Calculated results with some random noise added

Q: What does approximate HSE06 give for a nearest-neighbor pair of interstitial H and an Al atom occupying a Zr site in HfZrO4 (Pc) (an ordered alloy)?
A: The stabilization energy of the pair in Al_Zr(0) + H_i(+1) → Al_Zr–H_i(+1) is 0.29 eV.

Q: What does approximate HSE06 give for substitutional P on the N site next to In on the Ga sublattice in wurtzite GaN (P63mc)?
A: The binding energy of the pair in charge state 0 is -0.1 eV.

Task: estimate the approximate HSE06 result for a bismuth atom occupying a silicon site paired with platinum in place of one silicon atom in silicon.
Answer: energy lowering upon pairing, Bi_Si(+1) + Pt_Si(0) → Bi_Si–Pt_Si(+1) 0.25 eV

Q: What does approximate HSE06 give for interstitial C next to interstitial C in 4H-SiC (P63mc)?
A: The fixed-charge binding energy for C_i(0) + C_i(0) → C_i–C_i(0) is 5.35 eV.

Task: estimate the approximate HSE06 result for the first-neighbour pair formed by a single H interstitial and the C-on-O substitution in monoclinic HfO2 (P21/c) (remark: C_O–H_i(+5) may not be converged).
Answer: binding energy of the +5 complex -0.13 eV

Task: estimate the approximate HSE06 result for a nearest-neighbor pair of an O atom at an interstitial site and As on the Si site in quartz (SiO2) (P3221).
Answer: defect-pair binding energy for As_Si(+1) + O_i(0) → As_Si–O_i(+1) 0.12 eV

Q: What does approximate HSE06 give for Li substituting for Al paired with Y on the Al sublattice at nearest-neighbour distance in wurtzite AlN?
A: The pair binding energy (Li_Al(-1) + Y_Al(0) → Li_Al–Y_Al(-1)) is 0.21 eV.

Task: estimate the approximate HSE06 result for La on Al's site next to Zn on Al's site in alpha-Al2O3 (R-3c).
Answer: binding energy associated with La_Al(+1) + Zn_Al(0) → La_Al–Zn_Al(+1) 0.66 eV

Q: What does approximate HSE06 give for the first-neighbour pair formed by C occupying one S site and one C atom in place of a host S atom in 2H-WS2 (P63/mmc)?
A: The neutral binding energy is 0.94 eV.